Estimates for ideal, clean interfaces

When Y3Ge5 (011) [Fdd2]/Ba3As2O8 (01-15) [R-3m] is calculated with estimated r²SCAN+rVV10 (remark: this method failed a lab check: work of separation), the interface separation energy is 1.05 J m-2. We ran estimated r²SCAN+rVV10 on CoSn (0001) [P6/mmm]/lead metaantimonate (11-20) [P-31m] (remark: this method failed a lab check: work of separation) and found that its interface separation energy is 2.54 J m-2. We ran estimated r²SCAN+rVV10 on the AgMg (110)/niobium disilicide (0001) interface (remark: this method has passed no lab check, and failed one on pairs that react) and found that its work of interfacial separation per unit area is 2.29 J m-2. When LaNi2 (110) [Fd-3m]/yttrium hexaboride (110) [Pm-3m] is calculated with estimated r²SCAN+rVV10, the interface separation energy is 3.57 J m-2. We ran estimated r²SCAN+rVV10 on LiTl (110) [Pm-3m]/Sr2In2O5 (100) [Ima2] (remark: this method failed a lab check: work of separation) and found that its interface separation energy is 2.31 J m-2. We ran estimated r²SCAN+rVV10 on TiGa3 (001) [I4/mmm]/antimony selenide (100) [Pnma] (remark: this method failed a lab check: work of separation) and found that its interface separation energy is 1.25 J m-2. We ran estimated r²SCAN+rVV10 on Pnma Pt2Ge3(201) on R-3m ScAlCO(01-12) (remark: this method failed a lab check: work of separation) and found that its interface separation energy is 1.87 J m-2. When zinc oxide (10-10) [P6_3mc]/MgAl2C2 (10-11) [P-3m1] is calculated with estimated r²SCAN+rVV10, the interface separation energy is 1.87 J m-2.